Machine-learning estimates, not calculations

Task: estimate the surrogate r²SCAN+rVV10 result for AgI(111)A (F-43m) covered by Bi(0001) (R-3m) (remark: this method failed a lab check: work of separation).
Answer: work of separation 0.4 J/m²

Task: estimate the surrogate r²SCAN+rVV10 result for Co3O4(100) (Fd-3m) covered by SrRuO3(010) (Pnma) (remark: this method failed a lab check: work of separation).
Answer: work of separation 2.92 J/m²

Task: estimate the surrogate r²SCAN+rVV10 result for an Al3Sc(111)/BeAl2O4(101) (olivine structure) stack (remark: this method failed a lab check: a work of adhesion's change between two substrates).
Answer: work of separation 1.43 J/m²

Task: estimate the surrogate r²SCAN+rVV10 result for Fm-3m Ca(110) on Pnma CoB(210).
Answer: work of separation 2.62 J/m²

Task: estimate the surrogate r²SCAN+rVV10 result for CaGeN2(100) (I-42d) covered by Nb(110) (Im-3m) (remark: this method failed a lab check: work of separation).
Answer: work of separation 4.13 J/m²

Task: estimate the surrogate r²SCAN+rVV10 result for GdVO4(110) (I4_1/amd) covered by SrCaSi(100) (Pnma).
Answer: work of separation 1.15 J/m²

Q: What does surrogate r²SCAN+rVV10 give for Mo3Ga(110) (Pm-3n) covered by AlB2(10-11) (P6/mmm)?
A: The work of separation is 4.31 J/m².

Q: What does surrogate r²SCAN+rVV10 give for Nb5Se4(100) (I4/m) covered by Cu(100) (Fm-3m)?
A: The work of separation is 0.96 J/m².

Task: estimate the surrogate r²SCAN+rVV10 result for P63/mmc Ti3AlC2(0001) on Pm-3m PdCu3(100).
Answer: work of separation 4.61 J/m²

Q: What does surrogate r²SCAN+rVV10 give for Mg3Nb6O11(11-20) (P-3m1) covered by AlP(110) (F-43m)?
A: The work of separation is 1.38 J/m².

Q: What does surrogate r²SCAN+rVV10 give for TiIr3(110) (Pm-3m) covered by NiSi(001) (Pnma)?
A: The work of separation is 4.92 J/m².

Q: What does surrogate r²SCAN+rVV10 give for I4/mmm Sr4P2O(101) on Pnma GeSe(100)?
A: The work of separation is 0.96 J/m².

Q: What does surrogate r²SCAN+rVV10 give for Te2O5(001) (P2_1) covered by Os(10-11) (P6_3/mmc) (remark: this method failed a lab check: work of separation)?
A: The work of separation is 1.65 J/m².

Task: estimate the surrogate r²SCAN+rVV10 result for MoN(11-20) (P6_3mc) covered by Cu3Sn(100) (Pmmn).
Answer: work of separation 2.79 J/m²

Task: estimate the surrogate r²SCAN+rVV10 result for YPt2(110) (Fd-3m) covered by ZrB12(100) (Fm-3m).
Answer: work of separation 3.43 J/m²

Task: estimate the surrogate r²SCAN+rVV10 result for a CuAu(101)/LaGaO3(120) (orthorhombic perovskite structure) stack (remark: this method failed a lab check: a work of adhesion's change between two substrates).
Answer: work of separation 0.94 J/m²